HfSn on Si(111), with segregated As; ML-r2SCAN with HSE06 band edges (remark: this method failed a lab check); n-type barrier height 0.25 eV
Ba6Ge2Si (Immm), neutral Ge vacancy, Ge-rich; ML-r²SCAN; defect formation energy 1.91 eV
RbAgCeCl<sub>6</sub> (P-31c); ML-r2SCAN+rVV10; m<sub>h</sub> 23.3 m0
Zr<sub>2</sub>Si/β-Ga<sub>2</sub>O<sub>3</sub>(010); ML-r²SCAN; interfacial energy -1.52 J/m^2
amorphous IrN<sub>0.19</sub>O<sub>1.71</sub> on Si; ML-r2SCAN with hybrid band edges, after melting in r2SCAN (remark: this method failed a lab check); conduction-band offset ΔE<sub>c</sub> (Ir<sub>1</sub>O<sub>1.71</sub>N<sub>0.19</sub> relative to Si) 0.74 eV
ordered Sn<sub>0.6</sub>Ge<sub>0.4</sub> (P-3), neutral germanium vacancy (V<sub>Ge</sub>), Ge-rich; ML-r²SCAN; defect formation energy 1.53 eV
RbNaOsF6 (P312); ML-r2SCAN+rVV10; ΔH<sub>f</sub> -2.47 eV atom⁻¹
I-42d CuBS<sub>2</sub>(101) grown on I4<sub>1</sub>/a ZrGeO<sub>4</sub>(001); ML-r2SCAN+rVV10 (remark: this method failed a lab check); W<sub>sep</sub> 0.67 J/m^2